Estimated by a model fitted to DFT

Q: What does ML-DFT-r2SCAN give for diffusion of interstitial manganese in α-quartz germania (charge state +3)?
A: The migration barrier is 0.36 eV.

Task: estimate the surrogate DFT-HSE06 result for diffusion of interstitial hydrogen in bixbyite indium(III) oxide (charge state +1).
Answer: migration barrier 0.96 eV

Task: estimate the ML-predicted DFT-r2SCAN result for In migration by the interstitial mechanism in SiC (P63mc) (4H, charge +1).
Answer: migration barrier 2.23 eV

Q: What does surrogate DFT-HSE06 give for diffusion of the Br_O-v_O complex in rutile titania (charge state +3)?
A: The migration barrier is 1.83 eV.

Q: What does ML-predicted DFT-r2SCAN give for diffusion of the C_Sn-v_Sn complex in rutile stannic oxide (charge state -4)?
A: The migration barrier is 2.5 eV.

Task: estimate the surrogate DFT-r2SCAN result for diffusion of interstitial arsenic in wurtzite beryllia (charge state -1).
Answer: migration barrier 1.36 eV